# Properties predicted by machine learning for materials that may not exist

Li5Cu3I2Cl6 (Cmcm) was studied in ML-r²SCAN+rVV10 shifted to the HSE06 gap, where its n∞ equals 1.86.
N3Na3W (#9) was studied in ML-r²SCAN shifted to the HSE06 gap, where its n∞ equals 2.13.
CeGdO4 (#13) was studied in ML-r²SCAN shifted to the HSE06 gap, where its n∞ equals 2.35.
Cs2NaNpPdTe4 (#2) was studied in ML-r²SCAN+rVV10 shifted to the HSE06 gap, where its n∞ equals 2.92.
Within ML-r²SCAN+rVV10 shifted to the HSE06 gap, Cl2H6MgNi3O6 (#164) is found to have a n∞ of 1.73.
Br2ClLi3 (#156) was studied in ML-r²SCAN+rVV10 shifted to the HSE06 gap, where its n∞ equals 1.64.
Within ML-r²SCAN shifted to the HSE06 gap, YSiSe3 (P21/c) is found to have a n∞ of 2.68.
CMnV4O12 (C2) was studied in ML-r²SCAN+U shifted to the HSE06 gap, where its n∞ equals 2.10.
Within ML-r²SCAN+rVV10 shifted to the HSE06 gap, LaAuThSe3 (Cmcm) is found to have a n∞ of 3.13.
AlNa3SSe2 (#59) was studied in ML-r²SCAN+rVV10 shifted to the HSE06 gap, where its n∞ equals 2.00.
As4CdMgSi2 (#82) was studied in ML-r²SCAN shifted to the HSE06 gap, where its n∞ equals 3.11.
Within ML-r²SCAN+rVV10 shifted to the HSE06 gap, Cl2GeS (#52) is found to have a n∞ of 1.90.
Within ML-r²SCAN+rVV10 shifted to the HSE06 gap, Cl2Ge7H5N3 (#2) is found to have a n∞ of 2.34.
Within ML-r²SCAN+rVV10 shifted to the HSE06 gap, (O2)Bi2F6 (Cmce) is found to have a n∞ of 1.70.
Within ML-r²SCAN+rVV10 shifted to the HSE06 gap, Cd3MgRbSb3 (#25) is found to have a n∞ of 3.50.
Within ML-r²SCAN+U shifted to the HSE06 gap, CoMnSb2O6 (C2/c) is found to have a n∞ of 2.22.
Within ML-r²SCAN shifted to the HSE06 gap, MgO4PdSc (#2) is found to have a n∞ of 2.33.
I2TlV (#2) was studied in ML-r²SCAN+U+rVV10 shifted to the HSE06 gap, where its n∞ equals 2.47.
GeS3SeZr (#31) was studied in ML-r²SCAN+rVV10 shifted to the HSE06 gap, where its n∞ equals 2.80.
Within ML-r²SCAN shifted to the HSE06 gap + spin-orbit coupling, F8I4O37Pb6Ti12 (#11) is found to have a n∞ of 2.13.
Within ML-r²SCAN shifted to the HSE06 gap, Cu2Ga2Na4Sb2Se11 (#129) is found to have a n∞ of 2.67.
Within ML-r²SCAN+U shifted to the HSE06 gap, Ba6Ir3O14 (#143) is found to have a n∞ of 2.41.
AgLiNa2Se2 (#72) was studied in ML-r²SCAN shifted to the HSE06 gap, where its n∞ equals 2.27.
K2P2S6 (#71) was studied in ML-r²SCAN+rVV10 shifted to the HSE06 gap, where its n∞ equals 2.12.